# Surrogate-model predictions for known or invented materials

[an ML model of the study of a defect (r²SCAN, against HSE06's band edges)] In2O3 (Ia-3, No. 206), molybdenum substituting for indium (remark: further charges may be stable): defect's formation energy in mid-gap, under the growth that favours it = -2.29 eV
[ML-r²SCAN with HSE06 band edges] Ca2GeLa4O10 (P-3m1, No. 164), lanthanum self-interstitial, at the defect's most favorable μ limit (remark: further charges may be stable): formation energy with Fermi level in mid gap = 4.17 eV
[ML-r²SCAN+rVV10 with HSE06 band edges] GaSb (P63mc), Gd on Ga's site, in the growth that favours it most (remark: further charges may be stable): formation energy with Fermi level in mid gap = 2.06 eV
[ML-r²SCAN with HSE06 band edges] O13Sc2Se5 (P-1, No. 2), oxygen vacancy, at the defect's most favorable μ limit (remark: further charges may be stable): formation energy with Fermi level in mid gap = 1.66 eV